Estimated by a model fitted to DFT

| compound | method | remark | ideal work of separation [J m-2] |
|---|---|---|---|
| Ga (010) on olivine-structured BeAl₂O₄ (101) | ML-estimated r²SCAN+rVV10 | this method failed a lab check: a work of adhesion's change between two substrates | 0.9 |
| I4/mmm TiAl3(001) on Cmc21 Bi2SiO5(100) | ML-estimated r²SCAN+rVV10 | this method failed a lab check: work of separation | 3.5 |
| Nb₃Au (111) on top of AuZn (111) | ML-estimated r²SCAN+rVV10 | - | 3.8 |
| Hf₂N₂S (0001) on top of SrMg₂Bi₂ (0001) | ML-estimated r²SCAN+rVV10 | - | 0.8 |
| TbAs (100) on top of PtSi (100) | ML-estimated r²SCAN+rVV10 | - | 1.7 |
| Pnma Nb2C(201) on P42/mnm ZnF2(100) | ML-estimated r²SCAN+rVV10 | this method failed a lab check: work of separation | 1.9 |
| P63mc CdS(11-20) on I4/mcm KInTe2(110) | ML-estimated r²SCAN+rVV10 | - | 0.4 |
| BaCu₂Se₂ (101) on top of CaMg₂Bi₂ (0001) | ML-estimated r²SCAN+rVV10 | - | 0.7 |